KCuMoO4(OH) in Pnma, Sb on Mo's site; ML-HSE06 (remark: further charges may be stable); (+/0) donor level above the valence band 1.27 eV
Cs2Se3 in Pnma, interstitial H; ML-r²SCAN+rVV10 with HSE06 band edges (remark: further charges may be stable); (+/0) donor level above the valence band 0.64 eV
cuspidine-type Gd₄Al₂O₉, Zr-for-Gd substitution (Zr_Gd); ML-HSE06 (remark: further charges may be stable); (+/0) donor level above the valence band 5.21 eV
tetragonal Sr₂CaBN₃ in P4/mmm, La-for-Sr substitution (La_Sr); ML-HSE06 (remark: further charges may be stable); (+/0) donor level above the valence band 1.70 eV
orthorhombic Na₃LiH₄ in Cmmm, H vacancy defect (v_H); ML-HSE06 (remark: further charges may be stable); (+/0) donor level above the valence band 3.07 eV
hexagonal La₃NiGaS₇ in P6₃, Mn-for-Ni substitution (Mn_Ni); ML-r²SCAN with HSE06 band edges (remark: further charges may be stable); (+/0) donor level above the valence band 1.13 eV
monoclinic Cu₂CdSiSe₂S₂ in C2, Sm-for-Cd substitution (Sm_Cd); ML-r²SCAN with HSE06 band edges (remark: further charges may be stable; 4f levels left out); (+/0) donor level above the valence band 1.83 eV
monoclinic Ba₂SrWO₆ in C2/m, interstitial H atom (Hᵢ); ML-r²SCAN with HSE06 band edges (remark: further charges may be stable); (+/0) donor level above the valence band 3.77 eV
cubic Si in Fd3̄m, substitutional P dopant (P_Si); ML-r2SCAN (remark: further charges may be stable); (+/0) donor level above the valence band 1.08 eV
cubic LaAu₃Sc₄O₁₂ in Im3̄, Au vacancy defect (v_Au); ML-DD-RSH-CAM (remark: further charges may be stable); (+/0) donor level above the valence band 1.56 eV
orthorhombic Mg₇C₁₀ in Fdd2, P-for-C substitution (P_C); ML-r²SCAN with HSE06 band edges (remark: further charges may be stable); (+/0) donor level above the valence band 1.40 eV
Li2W2O7 in P-1, interstitial O; ML-r²SCAN with HSE06 band edges (remark: further charges may be stable); (+/0) donor level above the valence band 1.71 eV
orthorhombic PbNiO₂ in Cmcm, Cl-for-O substitution (Cl_O); ML-r²SCAN with HSE06 band edges (remark: further charges may be stable); (+/0) donor level above the valence band 1.39 eV
cubic CdMg₃S₄ in P4̄3m, antisite S on the Cd sublattice (S_Cd); ML-r²SCAN with HSE06 band edges (remark: further charges may be stable); (+/0) donor level above the valence band 1.12 eV
orthorhombic La₂MgZnTe₅ in Cmc2₁, Zr-for-La substitution (Zr_La); ML-r²SCAN+rVV10 with HSE06 band edges (remark: further charges may be stable); (+/0) donor level above the valence band 0.95 eV
hexagonal CsCr₃Te₃ in P6₃/m, Cs self-interstitial (Csᵢ); ML-HSE06 (remark: further charges may be stable); (+/0) donor level above the valence band 1.25 eV
monoclinic Ba₂Si₃O₈ in P2₁, Mg-for-O substitution (Mg_O); ML-r²SCAN with HSE06 band edges (remark: further charges may be stable); (+/0) donor level above the valence band 4.43 eV
tetragonal ErBi₂O₄Cl in P4/mmm, interstitial H atom (Hᵢ); ML-r²SCAN with HSE06 band edges (remark: further charges may be stable; 4f levels left out); (+/0) donor level above the valence band 2.43 eV
trigonal MgZn₄O₅ in P3m1, interstitial H atom (Hᵢ); ML-HSE06 (remark: further charges may be stable); (+/0) donor level above the valence band 2.69 eV
tetragonal AuHg₂GaS₄ in I4̄2m, Eu-for-Hg substitution (Eu_Hg); ML-HSE06 (remark: further charges may be stable); (+/0) donor level above the valence band 0.31 eV
rhombohedral LiPaF₆ in R3̄, F vacancy defect (v_F); ML-DD-RSH-CAM (remark: further charges may be stable); (+/0) donor level above the valence band 7.65 eV
Mg3HgS4 in I-42m, Hg on S's site; ML-DD-RSH-CAM (remark: further charges may be stable); (+/0) donor level above the valence band 2.92 eV
monoclinic K₃Sr₂US₆ in C2/m, Li-for-Sr substitution (Li_Sr); ML-r²SCAN+rVV10 with HSE06 band edges (remark: further charges may be stable); (+/0) donor level above the valence band 0.64 eV
orthorhombic Y₂WO₆ in P2₁2₁2₁, interstitial H atom (Hᵢ); ML-HSE06 (remark: further charges may be stable); (+/0) donor level above the valence band 3.98 eV